Estimates from a network trained on simulations for known or invented materials.

formula & space group & case & theory & fluorine adsorption energy calculated with the HSE06 hybrid functional [eV] \\
\hline
Ba2CaAs3I3O6 & P-3m1 & (0001) surface & an ML model of the study of adsorption in HSE06 (starting from r2SCAN's structures) & 1.7 \\